# Learned estimates of DFT results for known or invented materials

- CaLaNiTaO6 (P21, No. 4): ML-r2SCAN+U, with HSE06's ε∞ static relative permittivity 21.0
- FrRb3TlGaS5 (Pc): ML-r2SCAN+rVV10 static relative permittivity 8.9
- magnesium hafnium nitride (Mg4HfN4) (C2/c, No. 15): ML-DFT-r2SCAN static relative permittivity 14.2
- Ca3In4O9 (Cmm2): ML-DFT-r2SCAN static relative permittivity 17.2
- V2SiO5 (Fddd, No. 70): ML-PBEsol+U static relative permittivity 10.5
- Zn6Te2SeS3 (P-1, No. 2): ML-r2SCAN and r2SCAN+rVV10 static relative permittivity 9.8
- magnesium zirconate (I4/mcm, No. 140): ML-DFT-r2SCAN static relative permittivity 36.6
- Sr2ZrGeO6 (Fm-3m, No. 225): ML-r2SCANh static relative permittivity 25.8
- antimony tritelluride (Cc, No. 9): ML-r2SCAN and r2SCAN+rVV10 static relative permittivity 88
- Na3AlFe2S6O24 (C2/m, No. 12): ML-r2SCAN+U and HSE06 static relative permittivity 8.1
- HfNb8Cd6O28 (P-1): ML-DFT-HSE06 static relative permittivity 27.0
- SrZnBSe3 (P21, No. 4): ML-DFT-HSE06 static relative permittivity 10.0
- Mg2ZnS3 (Fdd2): ML-r2SCAN+rVV10 static relative permittivity 7.0
- NiSb2P2Ir (Pbca, No. 61): ML-r2SCAN and r2SCAN+rVV10 static relative permittivity 30.0
- GeMoO4 (Pnnm, No. 58): ML-r2SCAN, with HSE06's ε∞ static relative permittivity 18.1
- Sr2Si3O8 (R3): ML-r2SCAN0 static relative permittivity 7.0
- Sc2Se2O (Immm, No. 71): ML-DFT-r2SCAN static relative permittivity 21.9
- HgIn2O4 (Fd-3m): ML-DFT-r2SCAN static relative permittivity 14.7
- RbAl2GaSe6 (I4/m): ML-r2SCAN and r2SCAN+rVV10 static relative permittivity 10.1
- barium beryllium manganese hydride (BaBe2MnH8) (P-3m1, No. 164): ML-DFT-r2SCAN static relative permittivity 10.2
- aluminium telluride (Imm2, No. 44): ML-r2SCAN and r2SCAN+rVV10 static relative permittivity 9.5
- gallium selenide (Ga2Se5) (C2, No. 5): ML-r2SCAN and r2SCAN+rVV10 static relative permittivity 13.8
- YCdGePSeS4 (R3m): ML-r2SCANh static relative permittivity 14.6
- Zn3Fe3(PO4)4 (Fdd2, No. 43): ML-r2SCAN+U and HSE06 static relative permittivity 9.9
- C22H13BrO3 (P-1): ML-DFT-r2SCAN static relative permittivity 4.18
- SnSiAs2 (P2/m, No. 10): ML-DFT-r2SCAN static relative permittivity 9.4
- PbSbF7 (P-1, No. 2): ML-r2SCAN and r2SCAN+rVV10 static relative permittivity 15.7
- terbium yttrium sulfide (TbYS3) (I23, No. 197): ML-r2SCAN and r2SCAN+rVV10 static relative permittivity 16.0
- Ca4N2Te (Cmcm, No. 63): ML-r2SCAN and HSE06 static relative permittivity 20.1
- Dy2IO2F (P63mc, No. 186): ML-r2SCAN+rVV10 and HSE06 static relative permittivity 11.6
- Gd2Cr3Ga7Ir7Se21S12 (P-1, No. 2): ML-r2SCANh static relative permittivity 15.6
- bismuth rhodium selenide (BiRhSe) (P213, No. 198): ML-DFT-r2SCAN static relative permittivity 35.2